Estimates for ideal, clean interfaces

Task: estimate the ML-r2SCAN+rVV10 result for the cubic ThN (100)/cubic SrHg (110) interface.
Answer: work of separation 1.19 J/m²

Task: estimate the ML-r2SCAN+rVV10 result for the AlB2-type YSi2 (10-10)/fcc Pt (111) interface.
Answer: work of separation 4.17 J/m²

Task: estimate the ML-r2SCAN+rVV10 result for the cubic YB6 (111)/NiAs-type RhTe (10-10) interface.
Answer: work of separation 0.65 J/m²

Task: estimate the ML-r2SCAN+rVV10 result for the SiO2 (111) (α-cristobalite structure)–Hf (0001) interface (remark: this method failed a lab check: a work of adhesion's change between two substrates).
Answer: work of separation 2.16 J/m²

Q: What does ML-r2SCAN+rVV10 give for the hexagonal Zr5Al3C (10-10)/hexagonal Mn5Ge3 (10-10) interface?
A: The work of separation is 2.77 J/m².

Task: estimate the ML-r2SCAN+rVV10 result for Re(0001) on Al2O3(11−20) (corundum structure) (remark: this method failed a lab check: a work of adhesion's change between two substrates).
Answer: work of separation 1.59 J/m²

Q: What does ML-r2SCAN+rVV10 give for Fm-3m Co(100) on Pbcn W2C(111)?
A: The work of separation is 4.56 J/m².

Q: What does ML-r2SCAN+rVV10 give for I-4 Zr3Te(101) on Pnma CuSbS2(001) (remark: this method failed a lab check: work of separation)?
A: The work of separation is 2.74 J/m².

Task: estimate the ML-r2SCAN+rVV10 result for P63/mmc Co(10-11) on Fd-3m YNi2(100).
Answer: work of separation 3.46 J/m²

Task: estimate the ML-r2SCAN+rVV10 result for I-43d Cu15Si4(100) on I4/mcm Mo5Si3(100).
Answer: work of separation 4.1 J/m²

Q: What does ML-r2SCAN+rVV10 give for the TiAl-ended Ti3AlN (001) (antiperovskite type)–AgMg (110) interface (remark: this method has passed no lab check, and failed one on pairs that react)?
A: The work of separation is 2.11 J/m².

Task: estimate the ML-r2SCAN+rVV10 result for I4/mcm V5Si3(100) on Fm-3m CdO(100) (remark: this method failed a lab check: work of separation).
Answer: work of separation 3.7 J/m²

Task: estimate the ML-r2SCAN+rVV10 result for P4/nmm NdOCl(001) on Pnnm InS(100).
Answer: work of separation 0.3 J/m²

Task: estimate the ML-r2SCAN+rVV10 result for the tetragonal WSi2 (101)/orthorhombic YSi (111) interface.
Answer: work of separation 2.34 J/m²

Task: estimate the ML-r2SCAN+rVV10 result for the monoclinic MoO2 (10-1)/tetragonal Y2BiO2 (101) interface.
Answer: work of separation 1.57 J/m²

Task: estimate the ML-r2SCAN+rVV10 result for Cmcm YGe(001) on I4/mmm TiGa3(001).
Answer: work of separation 2.09 J/m²

Q: What does ML-r2SCAN+rVV10 give for the CsCl-type TlCl (110)/orthorhombic V2MoO8 (010) interface?
A: The work of separation is 0.61 J/m².

Task: estimate the ML-r2SCAN+rVV10 result for the orthorhombic Co2Si (001)/orthorhombic V6Si5 (010) interface.
Answer: work of separation 4.86 J/m²

Q: What does ML-r2SCAN+rVV10 give for the CaTiO3 (001) (orthorhombic perovskite type)–CuPd (110) interface (remark: this method failed a lab check: a work of adhesion's change between two substrates)?
A: The work of separation is 1.17 J/m².

Q: What does ML-r2SCAN+rVV10 give for the rhombohedral PdCoO2 (01-12)/orthorhombic NiSi (001) interface?
A: The work of separation is 2.53 J/m².

Q: What does ML-r2SCAN+rVV10 give for Fm-3m Ag(111) on C2/m AlNbO4(110) (remark: this method failed a lab check: work of separation)?
A: The work of separation is 0.68 J/m².

Q: What does ML-r2SCAN+rVV10 give for the rutile CoF2 (110)/cubic CdTe (110) interface?
A: The work of separation is 0.68 J/m².

Q: What does ML-r2SCAN+rVV10 give for the orthorhombic HfSi2 (010)/CsCl-type TlCl (110) interface (remark: this method failed a lab check: work of separation)?
A: The work of separation is 1.25 J/m².

Task: estimate the ML-r2SCAN+rVV10 result for the MAX-phase Ti2AlN (0001)/trigonal La2O2Se (0001) interface (remark: this method failed a lab check: work of separation).
Answer: work of separation 1.92 J/m²

Task: estimate the ML-r2SCAN+rVV10 result for the δ-NbN (100)/cubic FeSi (100) interface (remark: this method failed a lab check: work of separation).
Answer: work of separation 3.58 J/m²

Task: estimate the ML-r2SCAN+rVV10 result for the FeB-type ZrGe (001)/tetragonal Nb5Ge3 (110) interface.
Answer: work of separation 3.1 J/m²

Q: What does ML-r2SCAN+rVV10 give for the orthorhombic ZrPtGe (001)/cubic Si (111) interface (remark: this method failed a lab check: work of separation)?
A: The work of separation is 3.27 J/m².

Q: What does ML-r2SCAN+rVV10 give for the fcc Pb (100)/defect chalcopyrite ZnAl2Se4 (100) interface (remark: this method failed a lab check: work of separation)?
A: The work of separation is 0.26 J/m².

Q: What does ML-r2SCAN+rVV10 give for P-6m2 TaN(10-11) on P-4m2 Ga2AsP(100) [zincblende (110)] (remark: this method failed a lab check: work of separation)?
A: The work of separation is 2.76 J/m².

Q: What does ML-r2SCAN+rVV10 give for the B-ended MoB2 (0001) (rhombohedral MoB2 type)–Au (111) interface (remark: this method has passed no lab check, and failed one on pairs that react)?
A: The work of separation is 2.44 J/m².

Task: estimate the ML-r2SCAN+rVV10 result for the tetragonal PaAs2 (001)/cubic Si (100) interface (remark: this method failed a lab check: work of separation).
Answer: work of separation 1.76 J/m²

Q: What does ML-r2SCAN+rVV10 give for the cubic TiC (100)/cubic BaMoO3 (100) interface?
A: The work of separation is 1.93 J/m².